A fitted model's guesses for possibly hypothetical materials (not calculations)

Calculations on glassy Si₀.₆₁Sc₀.₃₉O₁.₈ with ML-r2SCAN+rVV10 (remark: a learned potential made the glass) yield a Young modulus of 81 GPa.
With ML-r2SCAN+rVV10, we obtain for amorphous In50Ga16Te34 (remark: a learned potential made the glass) a Young modulus of 35.9 GPa.
With ML-r2SCAN+rVV10, we obtain for amorphous Ga83B17 oxide (remark: a learned potential made the glass) a Young modulus of 105 GPa.
Calculations on glassy Ti₀.₆₅Ge₀.₂₃Al₀.₁₂O₁.₉₄ with ML-r2SCAN+rVV10 (remark: a learned potential made the glass) yield a Young modulus of 107 GPa.
With ML-r2SCAN+rVV10, we obtain for glassy Sn₀.₅₃In₀.₂₆Mg₀.₁₅W₀.₀₆O₁.₇₈ (remark: a learned potential made the glass) a Young modulus of 117 GPa.
Calculations on amorphous B33Ge30Si20Zr17 oxide with ML-r2SCAN+rVV10 (remark: a learned potential made the glass) yield a Young modulus of 51.0 GPa.
Calculations on melt-quenched amorphous Zr₀.₈₂Y₀.₁₈ with ML-DFT-r2SCAN (remark: a learned potential made the glass; the modulus is about 15% above a fully relaxed glass's) yield a Young modulus of 56 GPa.
Calculations on glassy Al₀.₄₉Nb₀.₃₃Ti₀.₁₈O₁.₉₂ with ML-r2SCAN+rVV10 (remark: a learned potential made the glass) yield a Young modulus of 118 GPa.
With ML-r2SCAN+rVV10, we obtain for glassy Y₀.₉₃Te₀.₀₇O₁.₅₃ (remark: a learned potential made the glass) a Young modulus of 107 GPa.
With ML-r2SCAN+rVV10, we obtain for glassy silicon boron oxynitride (B/(Si+B) = 0.29, N/(N+O) = 0.4) (remark: a learned potential made the glass) a Young modulus of 110 GPa.
With ML-r2SCAN+rVV10, we obtain for glassy silicon aluminum oxynitride (Al/(Si+Al) = 0.31, N/(N+O) = 0.24) (remark: a learned potential made the glass) a Young modulus of 124 GPa.
Calculations on amorphous Al69Bi20Hf11 oxide with ML-r2SCAN+rVV10 (remark: a learned potential made the glass) yield a Young modulus of 120 GPa.
With ML-r2SCAN+rVV10, we obtain for glassy La₀.₁₆Ta₀.₁₅As₀.₄₁Se₀.₂₈ (remark: a learned potential made the glass) a Young modulus of 45.0 GPa.
Calculations on glassy Ga₀.₅₅Zn₀.₃Sn₀.₁₂In₀.₀₃O₁.₄₁ with ML-r2SCAN+rVV10 (remark: a learned potential made the glass) yield a Young modulus of 111 GPa.
With ML-r2SCAN+rVV10, we obtain for glassy Ge₀.₁₃Si₀.₁₄Se₀.₇₃ (remark: a learned potential made the glass) a Young modulus of 12.2 GPa.
Calculations on amorphous As11S89 with ML-r2SCAN+rVV10 (remark: a learned potential made the glass) yield a Young modulus of 10.6 GPa.
With ML-r2SCAN+rVV10, we obtain for glassy Si-C (14 at.% C, balance Si, 2.224 g/cm3) (remark: a learned potential made the glass) a Young modulus of 119 GPa.
Calculations on glassy Sn₀.₇₄In₀.₁₈Te₀.₀₈O₁.₉₁ with ML-r2SCAN+rVV10 (remark: a learned potential made the glass) yield a Young modulus of 117 GPa.
Calculations on glassy Zn₀.₆₅Ga₀.₃Hf₀.₀₅O₁.₂ with ML-r2SCAN+rVV10 (remark: a learned potential made the glass) yield a Young modulus of 97 GPa.
Calculations on amorphous Pb65W19La13B3 oxide with ML-r2SCAN+rVV10 (remark: a learned potential made the glass) yield a Young modulus of 32.9 GPa.
With ML-r2SCAN+rVV10, we obtain for glassy Al₀.₂As₀.₀₆Se₀.₇₄ (remark: a learned potential made the glass) a Young modulus of 19.1 GPa.
Calculations on glassy La₀.₄Hf₀.₃₈Al₀.₁₉Ti₀.₀₃O₁.₇ with ML-r2SCAN+rVV10 (remark: a learned potential made the glass) yield a Young modulus of 107 GPa.
Calculations on melt-quenched amorphous Cu₀.₄₉Ti₀.₂₈Nb₀.₀₈Si₀.₁₅ with ML-DFT-r2SCAN (remark: a learned potential made the glass; the modulus is about 15% above a fully relaxed glass's) yield a Young modulus of 122 GPa.
Calculations on melt-quenched amorphous Ni₀.₆₉Ta₀.₃₁ with ML-DFT-r2SCAN (remark: a learned potential made the glass; the modulus is about 15% above a fully relaxed glass's) yield a Young modulus of 148 GPa.